Values estimated by a neural network for real and hypothetical materials

Calculations on a (102) slab of Hf₅Bi₃ (space group I4/mcm) with ML-DFT-LDA yield a surface energy σ of 1.25 J/m2.
Calculations on melt-quenched amorphous GeSbSe (atomic ratio Ge:Sb:Se = 15:20:65) with an ML model of a learned potential yield a mass density of 4.58 g/cm³.